Surrogate-model predictions

crystal & functional & remark & result \\
\hline
tetragonal PrOCl(001)/cubic InP(110) junction & surrogate r2SCAN+rVV10 & - & work per unit area to separate the interface into two free surfaces 0.38 J/m2 \\
orthorhombic PtSi(101)/orthorhombic P(010) junction & surrogate r2SCAN+rVV10 & this method failed a lab check: work of separation & work per unit area to separate the interface into two free surfaces 1 J/m2 \\
cubic ZrN(100)/cubic Cs2SnCl6(100) junction & surrogate r2SCAN+rVV10 & this method failed a lab check: work of separation & work per unit area to separate the interface into two free surfaces 0.36 J/m2 \\
Pm-3m LaCd(100) on P-421c Pd4Se(001) & surrogate r2SCAN+rVV10 & - & work per unit area to separate the interface into two free surfaces 4.22 J/m2 \\
cubic Ca(111)/hexagonal CaAgP(0001) junction & surrogate r2SCAN+rVV10 & this method failed a lab check: work of separation & work per unit area to separate the interface into two free surfaces 1 J/m2 \\
cubic Xe(100)/tetragonal Ag2BaGeS4(001) junction & surrogate r2SCAN+rVV10 & - & work per unit area to separate the interface into two free surfaces 0.17 J/m2 \\
AlB2-type YSi2(10-10)/tetragonal CuGaTe2(110) junction & surrogate r2SCAN+rVV10 & this method failed a lab check: work of separation & work per unit area to separate the interface into two free surfaces 0.82 J/m2 \\
orthorhombic BaPbO3(121)/cuprite Cu2O(110) junction & surrogate r2SCAN+rVV10 & - & work per unit area to separate the interface into two free surfaces 1.57 J/m2 \\
orthorhombic PbBr2(001)/rhombohedral In6WO12(11-20) junction & surrogate r2SCAN+rVV10 & - & work per unit area to separate the interface into two free surfaces 0.71 J/m2 \\
cubic CoSi2(110)/cubic LuRh2(110) junction & surrogate r2SCAN+rVV10 & - & work per unit area to separate the interface into two free surfaces 4.17 J/m2 \\
M'-GdTaO4(010)/InSe(0001) [P6_3/mmc] junction & surrogate r2SCAN+rVV10 & - & work per unit area to separate the interface into two free surfaces 0.29 J/m2 \\
Bi(0001) coating on Mo-terminated Mo3Si(001) & surrogate r2SCAN+rVV10 & this method has passed no lab check, and failed one on pairs that react & reversible work per unit area to separate the interface into two free surfaces 2.03 J/m2 \\